Estimates for ideal, clean interfaces

- Rh (110)/BaNb4O6 (001) stack: ML-predicted r2SCAN+rVV10 work of separation 2.14 J/m²
- MgI2 (0001)/Cu2MgSiS4 (010) stack: ML-predicted r2SCAN+rVV10 work of separation 0.21 J/m²
- LaFeO3 (100)/CuInSe2 (110) stack: ML-predicted r2SCAN+rVV10 work of separation 1.15 J/m²
- TaN (10-11) [P-62m]/Hf5Ge3 (10-10) stack: ML-predicted r2SCAN+rVV10 work of separation 3.76 J/m²
- YMg (111)/Cu (111) stack: ML-predicted r2SCAN+rVV10 work of separation 2.41 J/m²
- ZrTe2 (0001)/Ru4Si3 (001) stack: ML-predicted r2SCAN+rVV10 work of separation 0.99 J/m²
- I4/mcm CoSn2(110) on P42/mnm IrO2(101): ML-predicted r2SCAN+rVV10 work of separation 2.36 J/m²
- Ca4As2O (001)/ZnV2O6 (001) stack: ML-predicted r2SCAN+rVV10 work of separation 1.39 J/m²
- P63/mmc Hf(10-10) on P21/c PrCuS2(001): ML-predicted r2SCAN+rVV10 (remark: this method failed a lab check: work of separation) work of separation 2.44 J/m²
- Ag (111)/NdAlO3 (0001) stack: ML-predicted r2SCAN+rVV10 (remark: this method failed a lab check: work of separation) work of separation 0.67 J/m²
- Mn3Ga (001)/OsAs2 (010) stack: ML-predicted r2SCAN+rVV10 (remark: this method failed a lab check: work of separation) work of separation 3.01 J/m²
- FePd (001)/LaNi2 (111) stack: ML-predicted r2SCAN+rVV10 work of separation 3.02 J/m²
- Ac (110)/CoGe2 (111) stack: ML-predicted r2SCAN+rVV10 work of separation 2.68 J/m²
- LiI (111)/LiRhO2 (0001) stack: ML-predicted r2SCAN+rVV10 work of separation 0.93 J/m²
- MgAg (100)/MoC (11-20) stack: ML-predicted r2SCAN+rVV10 work of separation 2.47 J/m²
- PtGe2 (101)/cubic TaN (100) stack: ML-predicted r2SCAN+rVV10 work of separation 2.22 J/m²